Surrogate-model predictions

film of Pt₂B(0001) [P6₃/mmc] on ThRh₃(100) [Pm-3m]
functional: ML-predicted r2SCAN+rVV10
work of separation (WoS): 3.88 J/m2

film of V₃Sb(100) [Pm-3n] on Ta₃Al₂C(110) [P4₁32]
functional: ML-predicted r2SCAN+rVV10
work of separation (WoS): 4.09 J/m2

Im-3m W(100) on Pm-3m LaZn(110)
functional: ML-predicted r2SCAN+rVV10
work of separation (WoS): 3.77 J/m2

I-4 Ni3P(100) on I4/mmm SrGa4(112)
functional: ML-predicted r2SCAN+rVV10
work of separation (WoS): 2.4 J/m2

film of bismuth telluride (0001) [R-3m] on germanium selenide (001) [Pnma]
functional: ML-predicted r2SCAN+rVV10
work of separation (WoS): 0.23 J/m2

film of scandium trialuminide (100) [Pm-3m] on Ca₄Bi₂O(001) [I4/mmm]
functional: ML-predicted r2SCAN+rVV10
remark: this method failed a lab check: work of separation
work of separation (WoS): 0.9 J/m2

Pm-3m VRh3(110) on Pnnm FeAs2(010)
functional: ML-predicted r2SCAN+rVV10
remark: this method failed a lab check: work of separation
work of separation (WoS): 3.66 J/m2

film of thorium monotelluride (111) [Pm-3m] on Co₂FeAl(111) [Fm-3m]
functional: ML-predicted r2SCAN+rVV10
work of separation (WoS): 3.81 J/m2

film of dititanium nitride (210) [P4₂/mnm] on copper indium oxide (01-12) [R-3m]
functional: ML-predicted r2SCAN+rVV10
remark: this method failed a lab check: work of separation
work of separation (WoS): 2.9 J/m2

interface between rhodium(001) and litharge-structured lead(II) oxide (001)
functional: ML-predicted r2SCAN+rVV10
remark: this method failed a lab check: a work of adhesion's change between two substrates
interfacial cleavage energy: 1.42 J/m2

film of Co₂AlSi₂(0001) [P-3m1] on CoGa(111) [Pm-3m]
functional: ML-predicted r2SCAN+rVV10
work of separation (WoS): 5.34 J/m2

film of Zr₂Se(100) [Pnnm] on ruthenium(0001) [P6₃/mmc]
functional: ML-predicted r2SCAN+rVV10
work of separation (WoS): 2.92 J/m2